Estimated by a model fitted to DFT

Cd migration by the interstitial mechanism in AlAs (space group F-43m) (zinc-blende, charge +2) was studied in ML-predicted r2SCAN, where its rate-limiting migration barrier equals 0.81 eV.
Migration of interstitial Mo in ZnO (space group P63mc) (wurtzite, charge +1) was studied in estimated r2SCAN, where its kinetic barrier to long-range diffusion equals 0.92 eV.
Within ML-estimated r2SCAN, Cu(i) in charge state +2 in Ge (space group Fd-3m) (diamond-cubic) is found to have a kinetic barrier to long-range diffusion of 0.18 eV.
Within ML-estimated r2SCAN, the +1 state of the interstitial Mn atom in θ-Al2O3 is found to have an energy barrier for diffusion (excluding formation) of 0.38 eV.
Vacancy-assisted Cu on Si sites (with V_Si) in the -1 charge state in SiC (4H) was studied in ML-HSE06, where its diffusion barrier equals 3.92 eV.
Within ML-HSE06, interstitial In atoms, q = +3 in LaAlO3 (space group R-3c) (rhombohedral) is found to have a migration barrier of 1.21 eV.
Within estimated r2SCAN, mobile interstitial Co carrying total charge 0 in CdTe (zinc-blende) is found to have a migration barrier of 0.34 eV.
Within surrogate r2SCAN, Ru in interstitial configuration in charge state +1 in Si (diamond-cubic) is found to have a migration enthalpy of 1.11 eV.
Hafnium migration by the interstitial mechanism in Sc2O3 (space group Ia-3) (bixbyite, charge +4) was studied in estimated r2SCAN, where its rate-limiting migration barrier equals 2.27 eV.
The Au_Pt-V_Pt pair in fcc Pt was studied in ML-predicted r2SCAN, where its diffusion barrier equals 1.46 eV.
Co_int with charge +3 in InGaAs2 (ordered zinc-blende) was studied in ML-r2SCAN, where its migration enthalpy equals 0.8 eV.
Interstitial C atoms in the 0 charge state in Y3Al5O12 (space group Ia-3d) (garnet) was studied in surrogate r2SCAN, where its migration barrier equals 1.36 eV.